{"formula": "Ge9 N10 O3", "sg": "P2₁/m", "case": "temperature: 300", "xc": "ML-r2SCAN", "mean lattice thermal conductivity with one isotope of each element at 300 K by the Boltzmann equation in r2SCAN [W/(m K)]": 26.1}
{"formula": "ZnIn4P4S", "sg": "R3m", "case": "at 300 K", "xc": "ML-r²SCAN+rVV10", "isotopically pure lattice thermal conductivity [W/(m K)]": 12.8}
{"formula": "rubidium lithium bromide RbLiBr₂", "sg": "Cmcm", "case": "temperature: 300", "xc": "ML-r²SCAN+rVV10", "mean lattice thermal conductivity with one isotope of each element at 300 K by the Boltzmann equation in r2SCAN [W/(m K)]": 0.78}
{"formula": "hexagonal gadolinium indate", "xc": "ML-r2SCAN", "mean lattice thermal conductivity with one isotope of each element at 300 K by the Boltzmann equation in r2SCAN [W/(m K)]": 12.2}
{"formula": "Br2 Ca10 Cl3 N5", "sg": "P4₂", "case": "absolute temperature 300 K", "xc": "ML-r2SCAN", "isotopically pure lattice thermal conductivity [W/(m K)]": 3.3}
{"formula": "Cd1 Hg3 Se5 Te4 Zn5", "sg": "I4̄2m", "xc": "ML-r2SCAN", "mean lattice thermal conductivity with one isotope of each element at 300 K by the Boltzmann equation in r2SCAN [W/(m K)]": 1.18}
{"formula": "vanadium indium aluminum antimonide VIn₃Al₈Sb₁₂", "sg": "P1", "case": "absolute temperature 300 K", "xc": "ML-r²SCAN+rVV10", "isotopically pure lattice thermal conductivity [W/(m K)]": 12.8}
{"formula": "As1 Cd1 Sb1 Sr2", "sg": "P2₁/m", "case": "absolute temperature 300 K", "xc": "ML-r²SCAN+rVV10", "isotopically pure lattice thermal conductivity [W/(m K)]": 1.32}
{"formula": "Nb2Co2GaBi", "sg": "I-42d", "case": "at 300 K", "xc": "ML-r2SCAN", "isotopically pure lattice thermal conductivity [W/(m K)]": 13.0}
{"formula": "Cs2SiGe", "sg": "I41/a", "xc": "ML-r2SCAN", "mean lattice thermal conductivity with one isotope of each element at 300 K by the Boltzmann equation in r2SCAN [W/(m K)]": 0.295}
{"formula": "BaMg2MoN4", "sg": "P3121", "case": "temperature: 300", "xc": "ML-r2SCAN", "mean lattice thermal conductivity with one isotope of each element at 300 K by the Boltzmann equation in r2SCAN [W/(m K)]": 7.0}
{"formula": "Be1 Cd1 Ge2 P4", "sg": "I4̄", "xc": "ML-r2SCAN", "mean lattice thermal conductivity with one isotope of each element at 300 K by the Boltzmann equation in r2SCAN [W/(m K)]": 21.8}
{"formula": "calcium zirconium sulfide Ca₆ZrS₈", "sg": "Pnma", "case": "absolute temperature 300 K", "xc": "ML-r2SCAN", "isotopically pure lattice thermal conductivity [W/(m K)]": 4.1}
{"formula": "HZO", "sg": "P2₁", "xc": "ML-r2SCAN", "mean lattice thermal conductivity with one isotope of each element at 300 K by the Boltzmann equation in r2SCAN [W/(m K)]": 8.8}
{"formula": "barium calcium tin fluoride Ba₂CaSn₃F₁₈", "sg": "P2₁", "case": "absolute temperature 300 K", "xc": "ML-r2SCAN", "isotopically pure lattice thermal conductivity [W/(m K)]": 0.83}
{"formula": "Na2GdYSe4", "sg": "P21", "case": "at 300 K", "xc": "ML-r2SCAN", "isotopically pure lattice thermal conductivity [W/(m K)]": 2.20}
{"formula": "Ga4 Ge2 Hf3 O16", "sg": "C2/m", "case": "absolute temperature 300 K", "xc": "ML-r2SCAN", "isotopically pure lattice thermal conductivity [W/(m K)]": 10.5}
{"formula": "MnGaP16O37", "sg": "C2/c", "case": "temperature: 300", "xc": "ML-r2SCAN", "mean lattice thermal conductivity with one isotope of each element at 300 K by the Boltzmann equation in r2SCAN [W/(m K)]": 1.27}
{"formula": "Be1 Hg1 S1 Te1", "sg": "Pna2₁", "case": "temperature: 300", "xc": "ML-r2SCAN", "mean lattice thermal conductivity with one isotope of each element at 300 K by the Boltzmann equation in r2SCAN [W/(m K)]": 1.31}
{"formula": "Ga2GeO5", "sg": "Pnnm", "xc": "ML-r2SCAN", "mean lattice thermal conductivity with one isotope of each element at 300 K by the Boltzmann equation in r2SCAN [W/(m K)]": 3.4}
{"formula": "In1 La4 O16 Rb1 Si4", "sg": "P2₁/c", "case": "absolute temperature 300 K", "xc": "ML-r2SCAN", "isotopically pure lattice thermal conductivity [W/(m K)]": 1.79}
{"formula": "Ca15 Hf6 Hg1 N6 O19", "sg": "P1", "case": "temperature: 300", "xc": "ML-r2SCAN", "mean lattice thermal conductivity with one isotope of each element at 300 K by the Boltzmann equation in r2SCAN [W/(m K)]": 3.7}
{"formula": "yttrium erbium selenide YErSe₃", "sg": "Cmc2₁", "case": "absolute temperature 300 K", "xc": "ML-r²SCAN+rVV10", "isotopically pure lattice thermal conductivity [W/(m K)]": 3.00}
{"formula": "Cr1 O7 P2 Sr1", "sg": "P1̄", "case": "absolute temperature 300 K", "xc": "ML-r²SCAN+U", "isotopically pure lattice thermal conductivity [W/(m K)]": 2.22}